Output of a DFT surrogate (not simulated directly)

1. a-S$_{13}$Se$_{80}$Sn$_7$: ML-r²SCAN+rVV10 (remark: a learned potential made the glass) Young's modulus E 12.0 GPa
2. a-SiO$_2$/a-HfO$_2$ (oxide layer: 75% Pb + 25% Ga): ML-DFT-r2SCAN (remark: a learned potential made the glass; this method failed a lab check; the HfO2 is largely crystalline) threshold voltage shift -0.769 V